Estimates from a network trained on simulations for known or invented materials (not simulated directly):

We ran ML-HSE06 on Bi₂In₃Li₃O₈ [P6̄, #174] and found that its estimated band gap E_g is 1.2 eV.
We ran ML-HSE06 on C₁₄H₁₄Fe₂O₄Mg [P1̄, #2] and found that its estimated band gap E_g is 4.5 eV.